Neural-network predictions for materials that may not exist (not calculations):

ML-DD-r2SCANH with spin-orbit coupling run on triclinic NbCd15In3Se12S9 (P1) finished: predicted electronic band gap = 1.14 eV
ML-HSE run on amorphous Si0.77Y0.23OxNy (N/(N+O) = 0.35) (remark: a learned potential made the glass) finished: predicted E_g including tail states = 4.54 eV
ML-r2SCAN+rVV10 run on Zn(0001)/NaTaO3(010) interface (remark: this method failed a lab check) finished: work of interfacial separation per unit area = 0.52 J m⁻²
ML-r2SCAN on a learned potential's paths run on orthorhombic intermetallic PrMg5Hg2 (Immm), migration of the Mg vacancy, path: the easiest finished: E_m = 0.45 eV
ML-r²SCAN run on K2NaIrO6 (Fm-3m) finished: m_h = 4.2 m_0
ML-HSE06+SOC run on MgSe0.75Te0.25–Al0.3125Ga0.6875As0.75Sb0.25 heterointerface on In0.625Al0.375As(001) (remark: this method failed a lab check) finished: ΔE_c (Al0.3125Ga0.6875As0.75Sb0.25 relative to MgSe0.75Te0.25) = -0.46 eV
ML-r2SCAN+rVV10 with HSE06 band edges run on 1L-arsenene contacted by CuZn(110) (remark: this method failed a lab check) finished: n-type Schottky barrier height = 0.59 eV
ML-r2SCAN+rVV10 with HSE06 band edges run on 1L-GeS contacted by Cr(100) (remark: this method failed a lab check) finished: n-type Schottky barrier height = 1.08 eV